Q: What does ML-r2SCAN give for Mg<sub>9</sub>MoGa<sub>2</sub> (space group P4/mmm, tetragonal)?
A: The K<sub>0</sub> is 53 GPa.